Q: What does ML-DFT (r2SCAN) give for YRhGa2 in Cmcm?
A: The compressional wave velocity is 4.46 km s⁻¹.

Q: What does ML-DFT (r2SCAN) give for Ag1 Ca4 W1 in Pmmm, No. 47?
A: The compressional wave velocity is 3.60 km s⁻¹.

Q: What does ML-DFT (r2SCAN) give for Mg6 O8 S4 Se3 Zn9 in R-3, No. 148?
A: The compressional wave velocity is 5.82 km s⁻¹.

Task: estimate the ML-DFT (r2SCAN) result for Ge4 Pt2 Sr1 in I4/mmm, No. 139.
Answer: compressional wave velocity 3.87 km s⁻¹

Task: estimate the ML-r2SCAN+rVV10 result for Ag2 In1 Sc1 Te4 in I-4, No. 82.
Answer: compressional wave velocity 3.12 km s⁻¹

Task: estimate the ML-r2SCAN+rVV10 result for Ba2CuTe4P2Pd6 in Pmn21.
Answer: compressional wave velocity 3.77 km s⁻¹

Task: estimate the ML-DFT (r2SCAN) result for Al1 La1 Rh1 Sb2 in P4/nmm, No. 129.
Answer: compressional wave velocity 4.14 km s⁻¹

Task: estimate the ML-DFT (r2SCAN) result for LaIrGe in Pnma.
Answer: compressional wave velocity 3.91 km s⁻¹

Task: estimate the ML-DFT (r2SCAN) result for Ga3 Ir1 Sc3 Sn2 in P-62m, No. 189.
Answer: compressional wave velocity 4.75 km s⁻¹

Q: What does ML-DFT (r2SCAN) give for Ca2 Co1 O6 Sc1 in P2₁/c, No. 14?
A: The compressional wave velocity is 8.10 km s⁻¹.

Q: What does ML-DFT (r2SCAN) give for V3CoGa2C2 in P3m1?
A: The compressional wave velocity is 7.17 km s⁻¹.

Task: estimate the ML-DFT (r2SCAN) result for Sn2ScAgS4 in P2/m.
Answer: compressional wave velocity 4.62 km s⁻¹

Q: What does ML-DFT (r2SCAN) give for Ga4 La17 N33 Ti9 in F-43m, No. 216?
A: The compressional wave velocity is 5.89 km s⁻¹.

Q: What does ML-DFT (r2SCAN) give for Fe3 Mn2 V1 in P4mm, No. 99?
A: The compressional wave velocity is 5.59 km s⁻¹.

Task: estimate the ML-DFT (r2SCAN) result for Sc1 Si3 Y3 in Pnma, No. 62.
Answer: compressional wave velocity 6.12 km s⁻¹

Q: What does ML-r2SCAN+rVV10 give for Ba3Pd in Cmcm?
A: The compressional wave velocity is 2.16 km s⁻¹.